These calculated values have been blurred a little, so none is exact.

Based on approximate DFT (r2SCAN), the vacancy formation energy for tungsten-vacancy-assisted migration of tungsten-site silicon in W is estimated at about 3.69 eV.
The conduction band offset ΔE_c (positive if lower in the first layer) for β-Ga2O3/β-Al0.25In0.25Ga1.5O3 on β-Ga2O3(001), according to approximate dielectric-dependent hybrid + SOC, is about -0.07 eV.
What does approximate DFT (r2SCAN) give for the E_seg per defect of a Σ17(410) grain boundary in Cu with S for its roomy atom? about -1.17 eV.
The acceptor level (−/0) above E_v for Ti on Mo's site next to a vacancy of S in 2H-MoS2 (P63/mmc), according to approximate DFT (r2SCAN), is 0.1 eV.
Evaluating the complex binding energy (neutral pair from neutral constituents, positive means attraction) for the lanthanum-yttrium pair (La_Zr–Y_Zr) in monoclinic HfZrO4 (#7, modeled as an ordered alloy) with approximate hybrid DFT (HSE06) gives about 0.88 eV.
The approximate hybrid DFT (HSE06) prediction for the ΔE vs. main interface site (Ge site, atomic layer 1 of Ge) of Tl incorporated on Ge or Si sites at the boundary between the Ge layer and the underlying Si(111) (1.95×10¹⁴/cm²) is 0.12 eV.
The complex binding energy (neutral pair from neutral constituents, positive means attraction) that approximate hybrid DFT (HSE06) assigns to the indium-sulfur pair (In_Hf–S_O) in m-HfO2 (remark: a level of In_Hf–S_O may be missing) is 1.98 eV.
Property: conduction band offset ΔE_c (positive if lower in the first layer); system: the Si0.0625Ge0.875Sn0.0625/Si0.46875Ge0.53125 heterojunction, pseudomorphic on Ge(001); approximate HSE06 + SOC value: -0.36 eV.
With the approximate r2SCAN+rVV10 with HSE06 band edges functional, the valence band offset ΔE_v (positive if lower in the top layer) for a vertical WS2/WSeTe heterostructure of monolayers (remark: this method failed a lab check: barrier for holes) works out to about 1.57 eV.
If you need the segregation energy from bulk In0.5Ga0.5As for C_As or C_P at the In0.5Ga0.5As/InP(001) interface (0.72×10¹⁴/cm²), approximate DFT (r2SCAN) gives 0.11 eV.
Approximate DFT (r2SCAN) puts the complex binding energy (N_O^- + Ti_Mg^2+ ⇌ (N_O-Ti_Mg)^+, positive means attraction) for the nitrogen-titanium pair (N_O–Ti_Mg) in MgO at about 2.29 eV.
In the approximate hybrid DFT (HSE06) description of the magnesium-sulfur pair (Mg_Hf–S_O) in baddeleyite-type HfO2, the metastable double acceptor level (2−/−) below E_c is about 3.42 eV.
Modelling the aluminum-vacancy pair (Al_Ge–V_O) in quartz-type GeO2 with approximate hybrid DFT (HSE06), one finds that the donor level (0/+) below E_c is 1.93 eV.
The value we adopt for the approximate r2SCAN+rVV10 work of separation W_sep of Fm-3m CaTe(100) on P4/nmm AgLaOS(001) is 1.82 J/m².
If approximate DFT (r2SCAN) is used for rhodium-vacancy-assisted migration of rhodium-site cobalt in Rh, the resulting activation energy for diffusion is 3.35 eV.
For the conduction band offset ΔE_c (positive if lower in the first layer) for ZnSe0.75Te0.25/ZnSe on ZnSe(001), the approximate HSE06 + SOC value is about 0.0 eV.
With approximate hybrid DFT (HSE06), the complex binding energy (p-type limit, E_F = E_v, positive means attraction) for the boron-carbon pair (B_Si–C_Si) in Si is -0.47 eV.
In approximate PBE0, the transition level (0/2+) above E_v associated with F on O's site next to interstitial H in rutile GeO2 (P42/mnm) (remark: at or just beyond a band edge in HSE06) is about 4.5 eV.
